Machine-learning estimates, not calculations

crystal  symmetry  system  functional  E_B (neutral) [eV]
diamond  -  nearest-neighbor pair of an extra, interstitial Cl atom and a missing C atom  estimated HSE06  8.35
monoclinic HfO2  P21/c  La on Hf's site next to a vacancy of Hf  ML-predicted HSE06  1.35